# ML estimates for materials that may not exist

With ML-DFT (r2SCAN), we obtain for the Sr_Cu + Cu_Sr antisite pair in SrCu2Au4 [Fddd] (charge: 0) a swap energy ΔE_swap for two nearby atoms of 2.22 eV.
With ML-DFT (r2SCAN), we obtain for the Ag_Cu + Cu_Ag antisite pair in AgCu2MoO6 [C2/c] (charge: 0) a swap energy ΔE_swap for two nearby atoms of 0.39 eV.
With ML-DFT (r2SCAN), we obtain for the Mg_Hf + Hf_Mg antisite pair in Mg4HfN4 [P-1] (charge: 0) a swap energy ΔE_swap for two nearby atoms of 0.90 eV.
With ML-DFT (r2SCAN), we obtain for the Al_Mn + Mn_Al antisite pair in Mn4AlSi3 [Cmcm] (charge: 0) a swap energy ΔE_swap for two nearby atoms of 1.09 eV.
With ML-DFT (r2SCAN), we obtain for Ge and In on each other's sites in Cu6InGe [Pmm2] (charge: 0) a swap energy ΔE_swap for two nearby atoms of -0.02 eV.
Calculations on V/Mg site exchange in Mg6VZn2S9 [I4/m] (charge: 0) with ML-r²SCAN+rVV10 yield a swap energy ΔE_swap for two nearby atoms of 0.75 eV.
With ML-DFT (r2SCAN), we obtain for the Ca_Ba + Ba_Ca antisite pair in Ba4Ca2GaBN6 [P-1] (charge: 0) a swap energy ΔE_swap for two nearby atoms of 0.13 eV.
With ML-r²SCAN+rVV10, we obtain for Mg and Au on each other's sites in MgAuInSe3 [P21] (charge: 0) a swap energy ΔE_swap for two nearby atoms of 0.64 eV.
Calculations on Ag and Hg on each other's sites in Ag2HgSiS4 [Pmn21] (charge: 0) with ML-DFT (r2SCAN) yield a swap energy ΔE_swap for two nearby atoms of 0.18 eV.
Calculations on Ru and Mo on each other's sites in Mo2Ru [I4/mmm] (charge: 0) with ML-DFT (r2SCAN) yield a swap energy ΔE_swap for two nearby atoms of 0.03 eV.
Calculations on the Zn_Ni + Ni_Zn antisite pair in CaZnNiF6 [P-31c] (charge: 0) with ML-r²SCAN+U yield a swap energy ΔE_swap for two nearby atoms of 0.12 eV.
Calculations on C and Y on each other's sites in YB2C4 [P3121] (charge: 0) with ML-DFT (r2SCAN) yield a swap energy ΔE_swap for two nearby atoms of 9.73 eV.